Surrogate-model predictions

{"compound": "α-Al2O3", "space_group": "R-3c", "system": "Li on Al's site next to Si on Al's site", "method": "ML-estimated HSE06", "binding energy (positive if they attract) (Li_Al(0) + Si_Al(+1) → Li_Al–Si_Al(+1)) [eV]": 0.48}
{"compound": "zincblende gallium monoarsenide", "space_group": "#216", "system": "Fe at an interstitial site complexed with Mg incorporated on the Ga sublattice (Fe_i–Mg_Ga)", "method": "ML-HSE06", "binding energy (positive if they attract) (Mg_Ga(-1) + Fe_i(0) → Mg_Ga–Fe_i(-1)) [eV]": 0.18}